Estimates, from a fitted model

# ML-estimated bulk modulus [GPa]; ML-estimated volume per atom [Å³/atom]; ML-estimated melting temperature [K]
MnNbAs is 145, 15.21, 1748
CrTeBr is 19.5, 26.4, 1090
LaTeBrO3 is 47.2, 19.06, 1283
PrZn3 is 68, 19.75, 1190
LiCaAsO3 is 57, 13.61, 1164
Zn6ReO8 is 160, 10.80, 1637
Ta3Co3N is 289, 12.69, 1929
Sc5S6 is 92, 18.73, 2186
Gd4Zr3Ti3S18 is 73, 20.5, 1549
Rh2Si is 226, 13.10, 1857
HfSe1.94S0.06 is 36.1, 24.8, 1673
Nb0.97N0.03 is 183, 17.68, 2533
FeNbO6Pt is 219, 10.95, 1607
Rb4Cu11O30 is 37.6, 14.61, 873
Y2Fe12P7 is 164, 12.61, 1634
LaBaO3 is 93, 18.12, 2201
ScRh2Si2 is 177, 14.96, 2050
Cs3CuNCO7 is 23.5, 18.73, 794
AgLiO is 61, 13.66, 1053
EuTiBrO3 is 77, 16.19, 1649
Rb3PtF7 is 28.6, 17.63, 882
CaPdF4 is 79, 13.54, 1216
NH4Sb4O6Cl is 29.9, 14.15, 694
Bi3IO is 43.1, 28.5, 776